These calculated values have been blurred a little, so none is exact

zinc-blende GaAs, S–Cu defect pair (S_{As}–Cu_{Ga})
functional: approximate hybrid DFT (HSE06)
(0/−) acceptor level above the valence band: 0.47 eV

wurtzite GaN (space group P63mc), Ga–B defect pair (Ga_{i}–B_{Ga})
functional: approximate hybrid DFT (HSE06)
(+/0) donor level above the valence band: 2.69 eV

InGaZnO4 (space group P2/m), O–Sn defect pair (O_{i}–Sn_{In}), ordered alloy
functional: approximate hybrid DFT (HSE06)
(2+/+) double donor level above the valence band: 0.36 eV

4H-SiC (space group P63mc), Si monovacancy
functional: approximate hybrid DFT (HSE06)
remark: v_Si can rearrange into a lower defect
(0/−) acceptor level above the valence band: 1.07 eV

m-HfO2, Ti–In defect pair (Ti_{Hf}–In_{Hf})
functional: approximate hybrid DFT (HSE06)
(−/2−) double acceptor level above the valence band: 3.99 eV

alpha-quartz SiO2 (space group P3221), C on O's site next to Zr on Si's site
functional: approximate hybrid DFT (HSE06)
remark: the host may rearrange around C_O–Zr_Si(+1)
(+/0) donor level above the valence band: 3.71 eV

monoclinic ZrO2 (space group P21/c), Ge on Zr's site next to interstitial O
functional: approximate hybrid DFT (HSE06)
(0/2−) transition level above the valence band: 1.86 eV

cubic Sc2O3 (space group Ia-3), Al on Sc's site next to interstitial H
functional: approximate hybrid DFT (HSE06)
remark: Al_Sc–H_i(-1) is lower with its parts further apart
(+/−) transition level above the valence band: 4.06 eV